* Pbcn Mo2C(010) on R3m MoS2(0001): ML-r2SCAN+rVV10 with HSE06 band edges (remark: this method failed a lab check) electron barrier 0.54 eV
* P-3m1 HfTe2(0001) on Pnma Cd2GeAs4(001): ML-r2SCAN+rVV10 with HSE06 band edges (remark: this method failed a lab check) electron barrier 0.77 eV